Within ML-r2SCAN+U and HSE06, LuCoTeO6 [P-31c] is found to have a reflectance below the gap of 0.12.